{"compound": "CuIrBiO6", "space_group": "P-31c", "method": "ML-DFT-HSE06", "predicted energy gap [eV]": 0.0}
{"compound": "K2MgTiF6", "space_group": "Immm", "method": "ML-DFT-HSE06", "predicted energy gap [eV]": 3.0}
{"compound": "RbNiAtO6", "space_group": "P312", "method": "ML-DFT-HSE06", "predicted energy gap [eV]": 2.6}
{"compound": "KGaSb2", "space_group": "P4_2/mnm", "method": "ML-DFT-HSE06", "predicted energy gap [eV]": 0.9}
{"compound": "Ba2PbAl4SnO12", "space_group": "Pmm2", "method": "ML-DFT-HSE06", "predicted energy gap [eV]": 3.7}
{"compound": "Rb2LiAg3Br12", "space_group": "R-3", "method": "ML-DFT-HSE06", "predicted energy gap [eV]": 1.3}
{"compound": "BaTl4ZnF16", "space_group": "C2/m", "method": "ML-DFT-HSE06", "predicted energy gap [eV]": 3.8}
{"compound": "RbNaS2", "space_group": "P-62m", "method": "ML-GW (G₀W₀@HSE06)", "predicted energy gap [eV]": 3.9}
{"compound": "KBe2AlCdP6", "space_group": "P1", "method": "ML-DFT-HSE06", "predicted energy gap [eV]": 1.9}
{"compound": "Ca3In2As4", "space_group": "Pnnm", "method": "ML-evGW0", "predicted energy gap [eV]": 1.2}
{"compound": "K3SnOF5", "space_group": "P2_1", "method": "ML-DFT-HSE06", "predicted energy gap [eV]": 4.8}
{"compound": "ScGeBO5", "space_group": "P2_1/c", "method": "ML-DFT-HSE06", "predicted energy gap [eV]": 6.0}
{"compound": "Rb2Li2HfO4", "space_group": "C2/m", "method": "ML-DFT-HSE06", "predicted energy gap [eV]": 5.1}
{"compound": "Ag2ZnMnTeSe3", "space_group": "Cm", "method": "ML-DFT-HSE06", "predicted energy gap [eV]": 0.0}
{"compound": "AgMg2AlS4", "space_group": "I-42m", "method": "ML-DFT-HSE06", "predicted energy gap [eV]": 3.6}
{"compound": "Ca2BiScSe6", "space_group": "P2_1/c", "method": "ML-DD-RSH-CAM with spin-orbit coupling", "predicted energy gap [eV]": 1.1}
{"compound": "Ca4BiNSe", "space_group": "Cmcm", "method": "ML-DFT-HSE06", "predicted energy gap [eV]": 1.3}
{"compound": "Sr3PbZnO6", "space_group": "R-3c", "method": "ML-DFT-HSE06", "predicted energy gap [eV]": 3.1}
{"compound": "CdBeSe2", "space_group": "Pna2_1", "method": "ML-DD-RSH-CAM with spin-orbit coupling", "predicted energy gap [eV]": 3.2}
{"compound": "LiIn3Sb2Te2", "space_group": "Cm", "method": "ML-DFT-HSE06", "predicted energy gap [eV]": 1.1}
{"compound": "C14H18N4Te2", "space_group": "P-1", "method": "ML-DFT-HSE06", "predicted energy gap [eV]": 2.4}
{"compound": "TlNiAtO6", "space_group": "Pm", "method": "ML-DFT-HSE06", "predicted energy gap [eV]": 0.5}
{"compound": "KPrGeTe3", "space_group": "P3m1", "method": "ML-DFT-HSE06", "remark": "4f levels left out", "predicted energy gap [eV]": 1.7}
{"compound": "CsLa3Hf4Sb2Te2O24", "space_group": "P-3", "method": "ML-DFT-HSE06", "predicted energy gap [eV]": 4.9}
{"compound": "Ba3Pu2O5S2", "space_group": "P-1", "method": "ML-DFT-HSE06", "predicted energy gap [eV]": 2.4}
{"compound": "CsK6C5NO9", "space_group": "P3_121", "method": "ML-DFT-HSE06", "predicted energy gap [eV]": 5.2}
{"compound": "AgAlGeS4", "space_group": "I-4", "method": "ML-evGW0", "predicted energy gap [eV]": 3.9}
{"compound": "ThNiZn", "space_group": "Cmcm", "method": "ML-GW (G₀W₀@r2SCAN)", "predicted energy gap [eV]": 0.5}
{"compound": "Li2VO2(PO4)", "space_group": "C2/m", "method": "ML-DFT-HSE06", "predicted energy gap [eV]": 4.4}
{"compound": "AgGaO2", "space_group": "P63/mmc", "method": "ML-GW (G₀W₀@r2SCAN)", "predicted energy gap [eV]": 2.2}
{"compound": "SrCaSiC2O8", "space_group": "C2/c", "method": "ML-DFT-HSE06", "predicted energy gap [eV]": 7.1}
{"compound": "Y5Cr8In2Ga6N9", "space_group": "P1", "method": "ML-DD-RSH-CAM", "predicted energy gap [eV]": 0.4}